{"formula": "β-Al0.75In0.25GaO3/β-Al1.25Ga0.75O3 on β-Al1.25In0.25Ga0.5O3(010)", "xc": "an ML model of a dielectric-dependent hybrid with spin–orbit coupling", "remark": "this method failed a lab check", "valence band offset (first layer relative to the second layer) [eV]": 0.1}
{"formula": "PbTiO3/Pb0.5Ca0.5SnO3 interface, strained to NdScO3 (001)", "xc": "an ML model of a dielectric-dependent hybrid with spin–orbit coupling", "remark": "this method failed a lab check", "valence band offset (first layer relative to the second layer) [eV]": 0.4}
{"formula": "PbZrO3/NaSb0.5Ta0.5O3 interface, strained to PrScO3 (001)", "xc": "an ML model of a dielectric-dependent hybrid with spin–orbit coupling", "remark": "this method failed a lab check", "valence band offset (first layer relative to the second layer) [eV]": 1.3}
{"formula": "SrZrO3/KNbO3 on KSbO3(001)", "xc": "an ML model of a dielectric-dependent hybrid with spin–orbit coupling", "remark": "this method failed a lab check", "valence band offset (first layer relative to the second layer) [eV]": -0.4}
{"formula": "La0.5Bi0.5InO3/NaNbO3 on GdScO3(001)", "xc": "an ML model of a dielectric-dependent hybrid with spin–orbit coupling", "remark": "this method failed a lab check", "valence band offset (first layer relative to the second layer) [eV]": 0.7}
{"formula": "KNb0.75Ta0.25O3/Ca0.5Ba0.5SnO3 interface, strained to Ca0.5Pb0.5Zr0.5Sn0.5O3 (001)", "xc": "an ML model of a dielectric-dependent hybrid with spin–orbit coupling", "remark": "this method failed a lab check", "valence band offset (first layer relative to the second layer) [eV]": 0.8}
{"formula": "CaSn0.5Zr0.5O3/La0.5Y0.5Al0.5Lu0.5O3 interface, strained to BiAl0.25Sc0.75O3 (001)", "xc": "an ML model of a dielectric-dependent hybrid with spin–orbit coupling", "remark": "this method failed a lab check", "valence band offset (first layer relative to the second layer) [eV]": -0.9}
{"formula": "PbHfO3/SrZrO3 on GdScO3(001)", "xc": "an ML model of a dielectric-dependent hybrid with spin–orbit coupling", "remark": "this method failed a lab check", "valence band offset (first layer relative to the second layer) [eV]": 1.3}